Estimated by a model fitted to DFT

- monoclinic HfO2 (space group P21/c), Al substituting for Hf as a nearest neighbour of an extra O atom between lattice sites: ML-predicted HSE06 pair binding energy (Al_Hf(-1) + O_i(+2) → Al_Hf–O_i(+1)) 1.69 eV